According to ML-r2SCAN+rVV10, non-crystalline S-Te-Ge (33 at.% Te and 32 at.% Ge, balance S) (remark: a learned potential made the glass) has an E of 20.2 GPa. At the ML-r2SCAN+rVV10 level, non-crystalline Lu-La-Ta-O (cation ratio Lu:La:Ta = 61:24:15) (remark: a learned potential made the glass) shows an E of 106 GPa. According to ML-DFT-r2SCAN, non-crystalline Fe-N-Ta (19 at.% N and 14 at.% Ta, balance Fe) (remark: a learned potential made the glass; the modulus is about 15% above a fully relaxed glass's) has an E of 157 GPa. At the ML-r2SCAN+rVV10 level, non-crystalline Ta-Hf-Ti-O (cation ratio Ta:Hf:Ti = 53:32:15) (remark: a learned potential made the glass) shows an E of 109 GPa. At the ML-r2SCAN+rVV10 level, amorphous Hf57S22Te21 (remark: a learned potential made the glass) shows an E of 87 GPa. According to ML-r2SCAN+rVV10, non-crystalline Si-Al-Sn-O (cation ratio Si:Al:Sn = 40:33:27) (remark: a learned potential made the glass) has an E of 96 GPa. According to ML-r2SCAN+rVV10, non-crystalline S-Te-Ge (34 at.% Te and 6 at.% Ge, balance S) (remark: a learned potential made the glass) has an E of 14.9 GPa. At the ML-r2SCAN+rVV10 level, amorphous Ti64Ni36 oxide (remark: a learned potential made the glass) shows an E of 122 GPa.